Estimated by a model fitted to DFT

| Compound | Theory | Remark | Work of separation W_sep [J m-2] |
|---|---|---|---|
| Fm-3m Pt(111) on Imm2 SrSi6N8(100) | ML-predicted r²SCAN+rVV10 | this method failed a lab check: work of separation | 2.5 |
| P63/mmc Ti(10-11) on Immm Na2PtO2(011) | ML-predicted r²SCAN+rVV10 | this method failed a lab check: work of separation | 1.5 |
| P63/mmc MnSb(10-10) on P21/m HfTe3(001) | ML-predicted r²SCAN+rVV10 | - | 0.7 |
| tetragonal Ti5Si4(100)/orthorhombic PtGe2(101) interface | ML-predicted r²SCAN+rVV10 | - | 3 |
| cubic LiZn(111)/cubic GaSb(111)A interface | ML-predicted r²SCAN+rVV10 | this method failed a lab check: work of separation | 1.4 |
| Pm-3m LiTl(110) on I4/mmm WSi2(001) | ML-predicted r²SCAN+rVV10 | - | 1.8 |
| P63/mmc La(0001) on P-3m1 CaMg2Bi2(10-11) | ML-predicted r²SCAN+rVV10 | this method failed a lab check: work of separation | 1.2 |
| MgCO3(10−14) (calcite type)/Re(0001) interface | ML-predicted r²SCAN+rVV10 | this method failed a lab check: a work of adhesion's change between two substrates | 0.7 |
| P4/mmm TaRu(110) on P63/mmc V2AlC(0001) | ML-predicted r²SCAN+rVV10 | - | 5.3 |
| bcc Li(100)/scheelite-type HfGeO4(001) interface | ML-predicted r²SCAN+rVV10 | this method failed a lab check: work of separation | 2.5 |
| rhombohedral YOF(01-12)/trigonal Er2O2Se(0001) interface | ML-predicted r²SCAN+rVV10 | - | 1.9 |
| cubic ZnSe2(110)/cubic PbSe(110) interface | ML-predicted r²SCAN+rVV10 | - | 0.5 |